1. aluminum magnesium oxide glass (Al₀.₈₆Mg₀.₁₄O₁.₄₃): ML-r²SCAN with HSE06's shift (remark: a learned potential made the glass; this method failed a lab check) real part of the refractive index at 633 nm 1.665